A fitted model's guesses for materials that may not exist (not first-principles results)

Task: estimate the ML-r2SCAN+U result for MnTeO$_3$ (Pnma, No. 62) (at 300 K).
Answer: isotopically pure lattice thermal conductivity 2.34 W/(m K)

Task: estimate the ML-r2SCAN+rVV10 result for NaCeAgSe$_3$ (P2$_1$/m, No. 11).
Answer: electron effective mass 38 m_e

Q: What does ML-r2SCAN+D3 give for S$_{0.42}$Te$_{0.24}$As$_{0.23}$Sb$_{0.11}$ glass (remark: a learned potential made the glass)?
A: The formation energy is -0.03 eV/atom.

Task: estimate the ML-r2SCAN with HSE06 band edges result for V$_{O}$ in LiMgAlO$_3$ (Imm2, No. 44) (in the growth that favours it most) (remark: further charges may be stable).
Answer: formation energy with Fermi level in mid gap 1.18 eV